Estimates, from a fitted model

For each compound: ML-estimated C11 [gigapascals]; ML-estimated bulk modulus B [GPa]; ML-estimated average atomic volume [Å³]
W<sub>0.4</sub>Ru<sub>0.6</sub> is 486, 314, 14.42
CCs<sub>2</sub>I<sub>7</sub>La<sub>3</sub> is 31.2, 15.7, 42.3
CaCrTeS6 is 67, 36.1, 22.4
Fe0.83Pt0.17 is 222, 166, 12.81
Nd0.18Ho0.82 is 70, 39.5, 31.3
Br<sub>9</sub>Ni<sub>2</sub>PRb<sub>2</sub> is 29.6, 14.1, 30.6
B<sub>14</sub>TaZr is 466, 240, 8.17
Mo<sub>5</sub>P<sub>2</sub>Si (I4/mcm, No. 140) is 402, 251, 14.12
Mg<sub>0.8</sub>Ca<sub>0.2</sub>F<sub>2</sub> is 143, 90, 11.50
B<sub>2</sub>GaMo<sub>5</sub> is 441, 264, 12.79
Mg0.92Au0.08 is 68, 40.0, 22.2
AsInS<sub>4</sub> is 36.2, 20.7, 24.7
NdSi12Ru4 is 279, 171, 14.83
Cr<sub>3</sub>Ir<sub>2</sub>Pt<sub>5</sub> is 403, 253, 14.15
Co<sub>0.9</sub>Ni<sub>0.1</sub>Pt<sub>3</sub> is 309, 252, 14.12
Sb<sub>7</sub>V<sub>3</sub> is 146, 80, 20.8
GaN0.97O0.03 is 349, 201, 11.45
N<sub>0.9975</sub>O<sub>0.0025</sub> is 2.58, 2.10, 21.2
P213 Zr0.75Hf0.25W2O8 is 143, 85, 17.39
Co<sub>3</sub>Eu<sub>2</sub>Ge<sub>3</sub>O<sub>12</sub> is 206, 125, 12.37
AgY<sub>2</sub> is 74, 55, 27.1
Nd<sub>1.2</sub>Y<sub>0.8</sub>O<sub>3</sub> is 225, 144, 15.41
Br<sub>5</sub>CoRb<sub>3</sub> is 24.4, 13.7, 34.9
N<sub>7</sub>Re<sub>3</sub> is 346, 171, 12.05
Fe<sub>3</sub>Nb<sub>3</sub>Ni<sub>5</sub> is 266, 198, 12.79
F<sub>4</sub>K<sub>6</sub>Te is 47.0, 26.8, 24.2
Al<sub>2</sub>Eu<sub>6</sub>O<sub>21</sub>Si<sub>3</sub>Zn<sub>3</sub> is 236, 150, 12.09
NiAl<sub>0.51</sub>Zn<sub>0.49</sub> is 181, 155, 11.96
R-3c SmGaO3 is 303, 183, 11.29
Ti<sub>0.9</sub>Zr<sub>0.1</sub> (P6<sub>3</sub>/mmc, No. 194) is 157, 100, 18.14
Ge<sub>2</sub>V is 260, 135, 14.89
CaF<sub>6</sub>Os is 34.8, 15.9, 15.39